K3Sb7O9S3 (P63) was studied in ML-r2SCAN shifted to the HSE06 gap, where its real part of the complex refractive index at 589 nm equals 2.33.
Within ML-r2SCAN shifted to the HSE06 gap, CaGeF6 (Fm-3m) is found to have a real part of the complex refractive index at 589 nm of 1.350.
CsUTeS6 (Imma) was studied in ML-r2SCAN shifted to the HSE06 gap, where its real part of the complex refractive index at 589 nm equals 3.04.
Within ML-r2SCAN+rVV10 shifted to the HSE06 gap, C36H30Cl4O2Te2Ti (P-1) is found to have a real part of the complex refractive index at 589 nm of 2.03.
Rb2LiSm(BO3)2 (Pbcm) was studied in ML-r2SCAN shifted to the HSE06 gap, where its real part of the complex refractive index at 589 nm equals 1.68.
Within ML-r2SCAN+rVV10 shifted to the HSE06 gap, C10H10Br2GaN2 (Pnnm) is found to have a real part of the complex refractive index at 589 nm of 1.92.
Ba4ScNb2AuO12 (C2/m) was studied in ML-r2SCAN shifted to the HSE06 gap, where its real part of the complex refractive index at 589 nm equals 2.27.
Within ML-r2SCAN shifted to the HSE06 gap, CsSrIrH6 (C2) is found to have a real part of the complex refractive index at 589 nm of 1.88.
Within ML-r2SCAN shifted to the HSE06 gap, Mg2PrPaO6 (C2/m) is found to have a real part of the complex refractive index at 589 nm of 1.96.
Cs2Sn(NH2)6 (P-3) was studied in ML-r2SCAN shifted to the HSE06 gap, where its real part of the complex refractive index at 589 nm equals 1.72.
Within ML-r2SCAN+U shifted to the HSE06 gap, Pb3SrFe2O9 (C2/m) is found to have a real part of the complex refractive index at 589 nm of 2.68.
Within ML-r2SCAN+U shifted to the HSE06 gap, Ni2Fe3V(PO4)6 (R3) is found to have a real part of the complex refractive index at 589 nm of 2.08.